Task: estimate the ML-r2SCAN shifted to the HSE06 gap result for SrVO2(PO4) [P21/c, #14].
Answer: predicted energy difference ΔE (absorption onset minus band gap) 0.066 eV

Task: estimate the ML-r2SCAN+U result for Zr2Si2OF11 [C2/c, #15].
Answer: single-crystal elastic constant C12 28 GPa

Q: What does ML-r2SCAN+U give for Rb3Mn2Cr2N12 [R-3m]?
A: The spin polarisation of the current is 98 %.

Task: estimate the ML-r2SCAN+rVV10 result for Y9In3SbC2Se2N3 [C2/m, #12].
Answer: Fermi-level DOS including spin-orbit effects 0.249 per eV per atom

Q: What does ML-r2SCAN give for the calcium zinc beryllium oxide CaZn2BeO4 [I-42m, #121]?
A: The average energy of the polar longitudinal-optic modes is 72.8 meV.

Q: What does ML-r2SCAN give for the rhodium barium phosphide RhBa6P4 [Cmcm, #63]?
A: The cohesive energy E_c is 3.93 eV atom⁻¹.

Task: estimate the ML-r2SCAN result for NdSb5O12 [R-3m, #166].
Answer: VB1–VB2 splitting 0.009 eV

Task: estimate the ML-r2SCAN shifted to the HSE06 gap result for La3CePu2Br3N6 [P21/m].
Answer: α_direct at λ = 589 nm 8.1 per μm